Estimated by a model fitted to DFT

Formula  Theory  Remark  Result
Fe$_{2}$B(101) [I4/mcm] on an AlGaN$_{2}$(010) [Pmc2$_{1}$] [wurtzite (10-10)] substrate  ML-estimated r²SCAN+rVV10  this method failed a lab check: work of separation  work of interfacial separation 2.35 J m⁻²
Cr(110) on MgF2(110) (rutile structure)  ML-estimated r²SCAN+rVV10  this method failed a lab check: a work of adhesion's change between two substrates  work of separation (WoS) 0.84 J m⁻²
ZrO$_{2}$(111) [Fm$\bar{3}$m] on a SrO(100) [Fm$\bar{3}$m] substrate  ML-estimated r²SCAN+rVV10  -  work of interfacial separation 0.5 J m⁻²
Pd$_{2}$B(110) [Pnnm] on a Co$_{2}$FeAl(111) [Fm$\bar{3}$m] substrate  ML-estimated r²SCAN+rVV10  -  work of interfacial separation 3.56 J m⁻²